ML estimates for real and hypothetical materials (not first-principles results)

When Li2MgAl2S5 (P-1, no. 2) is calculated with ML-r2SCAN+rVV10, the hole effective mass m_h* is 2.05 m_e.
When CdAu2O4 (Fddd, no. 70) is calculated with ML-r²SCAN, the hole effective mass m_h* is 2.11 m_e.
We ran ML-r²SCAN on Rb3Tl5F12 (P1, no. 1) and found that its hole effective mass m_h* is 3.8 m_e.
We ran ML-r²SCAN on LiLa2Y2Te2RhSe6 (C2/c) and found that its hole effective mass m_h* is 0.78 m_e.
When C10H6Br2 (Pnma, no. 62) is calculated with ML-r2SCAN+rVV10, the hole effective mass m_h* is 3.9 m_e.
We ran ML-r2SCAN+rVV10 on C6H5Cl3Se (P-1, no. 2) and found that its hole effective mass m_h* is 3.7 m_e.
We ran ML-r²SCAN on apatite Ca5(PO4)3F and found that its hole effective mass m_h* is 9.0 m_e.
We ran ML-r²SCAN on K5Nd4Ge4O16F (I-4, no. 82) and found that its hole effective mass m_h* is 14.8 m_e.
When Ca4VPbW2O13 (P1, no. 1) is calculated with ML-r2SCAN+U, the hole effective mass m_h* is 7.6 m_e.
We ran ML-r2SCAN+rVV10 on Rb2TcBr5Cl (I4mm, no. 107) and found that its hole effective mass m_h* is 1.89 m_e.
We ran ML-r2SCAN+rVV10, averaged at 300 K on La(TeO3)Br (P2_1/m, no. 11) and found that its average hole effective mass is 2.95 m_e.
We ran ML-HSE06 with spin-orbit coupling where it matters, averaged at 300 K, over all directions on YNbF6 (I-43m) (carriers: holes) and found that its average hole effective mass (HSE06) is 9.3 m_e.
When Rb3Ba3Am3W5O24 (Pmc2_1, no. 26) is calculated with ML-r²SCAN, the hole effective mass m_h* is 22.0 m_e.
We ran ML-r²SCAN on PbMoF6 (R-3m, no. 166) and found that its hole effective mass m_h* is 6.5 m_e.
We ran ML-r2SCAN+rVV10 on Mg12SbTe10I (P-4m2) and found that its hole effective mass m_h* is 1.18 m_e.
We ran ML-r²SCAN on RbHSi2O5 (Pnma) and found that its hole effective mass m_h* is 14.0 m_e.
We ran ML-r²SCAN on BaRu(BO3)2 (R-3, no. 148) and found that its hole effective mass m_h* is 4.5 m_e.
When RbLi(NO3)2 (Pc, no. 7) is calculated with ML-r²SCAN, the hole effective mass m_h* is 21.2 m_e.
When C8H11Br3Ti (P-1) is calculated with ML-r2SCAN+rVV10, the hole effective mass m_h* is 5.0 m_e.
We ran ML-r²SCAN on NaBCl4 (I41/amd) and found that its hole effective mass m_h* is 3.4 m_e.
We ran ML-r2SCAN+rVV10 on RbB4CN3 (Amm2) and found that its hole effective mass m_h* is 0.71 m_e.
We ran ML-r²SCAN on Li2AlHO2 (C2, no. 5) and found that its hole effective mass m_h* is 3.22 m_e.
We ran ML-r2SCAN+rVV10 on CsInSe2 (C2/c, no. 15) and found that its hole effective mass m_h* is 1.91 m_e.
When C12H16O7 (P-1) is calculated with ML-r2SCAN+rVV10, the hole effective mass m_h* is 11.1 m_e.